Estimates, from a fitted model

# ML-estimated energy gap [electron volts]; ML-estimated Debye temperature [K]; ML-estimated thermal conductivity [W/(m K)]
ScCdAgP$_{2}$ (P$\bar{3}$m1, trigonal): 0.83 282 2.22
Cd0.2Mg0.8Se: 3.30 233 3.46
NaAlS$_{2}$: 4.34 315 3.18
LuGa4N5: 3.22 506 12.2
Pb$_{1.8}$Sn$_{1.2}$O$_{4}$ (Pbam, orthorhombic): 2.79 298 2.25
AgAlGeSe$_{4}$: 2.22 215 0.71
R-3m RbBiTe2: 0.61 157 0.70
YbBi2ClO3.95S0.05: 2.26 270 1.93